These calculated values have been blurred a little, so none is exact

At the approximate HSE06 level, the Al monovacancy immediately neighbouring a vacancy left by a missing As atom in zinc-blende AlAs (remark: v_Al can rearrange into a lower defect) shows a E_B (neutral) of 2.95 eV.

According to approximate HSE06, As substituting for Ga next to B at a Ga site in zinc-blende GaAs has a transition level above valence band (+2/+1) of 0.46 eV.

At the approximate HSE06 level, the nearest-neighbour configuration of substitutional Al on the Sc site and Al on the Sc sublattice in bixbyite Sc2O3 shows a pair binding energy at total charge +1 of 0.08 eV.

According to approximate HSE06 hybrid DFT, Sc on Si's site next to vanadium (V, which isn't a vacancy) on Si's site in 4H-SiC (P63mc) has an E$_{bind}$ (neutral pair from neutral constituents, isolated defects minus complex) of 1.93 eV.

According to approximate HSE06, C on the Si sublattice and N occupying one O site on neighbouring sites in α-quartz SiO2 has a binding energy for C_Si(0) + N_O(0) → C_Si–N_O(0) of 0.5 eV.

At the approximate HSE06 level, the Y_Hf substitutional defect in the first coordination shell of a single Y atom replacing Hf in HfZrO4 (Pc) (an ordered alloy) shows a binding energy at E_F = mid-gap of -0.07 eV.

According to approximate HSE06, a vacancy on the silicon site paired with an O_i interstitial in beta-Si3N4 (remark: the host may rearrange around v_Si–O_i(-6); v_Si–O_i(-6) may not be converged; v_Si–O_i can rearrange into a lower defect; v_Si(-4) may not be converged; v_Si can rearrange into a lower defect; the host may rearrange around O_i(-2)) has a binding energy for E_F pinned at the conduction band's bottom of -1.9 eV.

At the approximate HSE06 level, a single B atom replacing Si and N on the Si sublattice side by side in diamond cubic Si (Fd-3m) shows an energy released by the reaction B_Si(-1) + N_Si(0) → B_Si–N_Si(-1) of 0.19 eV.

At the approximate r2SCAN level, the Nb_Ta–V_Ta complex in bcc Ta shows a migration energy (in all three dimensions) of 0.5 eV.

According to approximate HSE06, a nearest-neighbor pair of Mo in place of one In atom and C replacing an O atom in bixbyite In2O3 (remark: the host may rearrange around C_O–Mo_In(+8); C_O–Mo_In(+8) may not be converged; C_O(+5) may not be converged; a level of C_O–Mo_In may be missing) has a binding energy (positive if they attract) (C_O(+5) + Mo_In(+3) → C_O–Mo_In(+8)) of -4.43 eV.

According to approximate HSE06, one O atom in place of a host P atom with Se occupying one P site as its nearest neighbour in zinc-blende InP has a binding energy when E_F lies at mid-gap of -0.33 eV.

At the approximate r2SCAN level, Mg-site Sn with an adjacent Mg vacancy in the 0 charge state in MgO (rock-salt) shows a kinetic barrier to long-range diffusion (in all three dimensions) of 3.33 eV.

According to approximate HSE06, the F_N-Ge_Ga complex in wurtzite GaN has a binding energy (positive if they attract) (between neutral defects) of 1.13 eV.

According to approximate HSE06, Al vacancy in α-Al2O3 (remark: v_Al(+2) can rearrange into a lower defect; the host may rearrange around v_Al(+2); the host may rearrange around v_Al(+1); v_Al can rearrange into a lower defect) has a +2/+1 charge-state transition energy above the VBM of 0.41 eV.

According to approximate r2SCAN, the interstitial C atom in CoSi2 (Fm-3m) (fluorite-type) (remark: The final single points moved r2SCAN's barrier by -0.31 eV, so it depends on the k-points, or on which electronic state a run finds; In r2SCAN a form with the displaced host atom further from the guest, or the host further rearranged, lies up to 0.5 eV below the lowest compact form) has an activation energy for migration (at least along [0 1 1]) of 0.73 eV.

According to approximate HSE06, a complex of O at a N site and a V_B vacancy in bulk hexagonal BN (remark: v_B can rearrange into a lower defect) has a binding energy with the Fermi level at mid-gap of 3.85 eV.